Machine-learning estimates for materials that may not exist (not first-principles results):

Hf5Ti7O24 (Pc, monoclinic), one titanium and one hafnium atom with their lattice sites swapped, charge: 0 by ML-r2SCAN -> swap energy ΔE_swap for two nearby atoms -0.05 eV
Ge–Si–Sb–Te glass (6 at.% Ge, 18 at.% Si, 6 at.% Sb and 70 at.% Te) by ML-r2SCAN+rVV10 (remark: a learned potential made the glass) -> material density 4.94 g/cc
HgxZn1−xSe (x = 0.375)–AlxGa1−xSb (x = 0.6875) heterointerface on a (110) InP substrate by ML-HSE06 + SOC (remark: this method failed a lab check) -> conduction band offset (Al0.6875Ga0.3125Sb relative to Hg0.375Zn0.625Se) 0.94 eV
Ti (0001) coating on YF3 (001) by ML-r2SCAN+rVV10 (remark: this method failed a lab check) -> separation work 1.39 J m-2
Na3(CO3)F (R-3c), O vacancy by ML-r2SCAN with HSE06 band edges (remark: further charges may be stable) -> charge-state transition level (0/+1) referenced to the VBM 2.37 eV
Cu3Au (111) coating on Ta2C (01−11) by ML-r2SCAN+rVV10 (remark: this method failed a lab check) -> separation work 3.22 J m-2
(100)-oriented Rb2TlPaTe4 surface (P2/m, monoclinic) by ML-r2SCAN+rVV10 -> surface energy σ 0.26 J m-2
BiScO3/PbHfO3 on Sr0.5Pb0.5Hf0.5Sn0.5O3(001) by an ML model of a dielectric-dependent hybrid + SOC (remark: this method failed a lab check) -> valence band offset (BiScO3 relative to PbHfO3) -0.15 eV
ScFe6Sn3Pt2 (P63/mmc, hexagonal) by ML-r2SCAN+rVV10 -> formation energy -0.22 eV atom⁻¹
CsRbLiFeF6 (F-43m, cubic) by ML-r2SCAN+U -> bulk elastic modulus 43.5 GPa
AgNbO3/K0.5Ag0.5NbO3 on BaZrO3(001) by an ML model of a dielectric-dependent hybrid + SOC (remark: this method failed a lab check) -> valence band offset (AgNbO3 relative to K0.5Ag0.5NbO3) 0.31 eV
CdMoPoO6 (I41/a) by ML-r2SCAN+rVV10 (remark: without LO-TO splitting) -> highest-frequency Γ mode without LO–TO splitting 856 cm⁻¹